| compound | space group | functional | predicted dE_g^dir/d ln V [eV] |
|---|---|---|---|
| Zn9B21WCl3O42 | R3c | ML-r²SCAN | -2.74 |
| Rb4Te5S10 | R-3m | ML-r2SCAN+rVV10 | 2.05 |